Neural-network predictions for real and hypothetical materials.

| formula | functional | remark | result |
|---|---|---|---|
| Pnma MoGe2(001) on Pm-3m LaAlO3(110) | ML-r2SCAN+rVV10 with HSE06 band edges | this method failed a lab check | electron barrier 0.94 eV |
| interface between Pt3Sn(111) and diamond-structured C(111) | ML-r2SCAN+rVV10 with HSE06 band edges | - | electron barrier 3.93 eV |
| ML MoS2 on a 1T-TaS2 electrode | ML-r2SCAN+rVV10 | - | unrelaxed work of separation 0.31 J/m² |
| Fm-3m BaF2(111)/C2/c Bi2Ti4O11(100) interface | ML-r2SCAN+rVV10 | this method failed a lab check | work of separation 0.50 J/m² |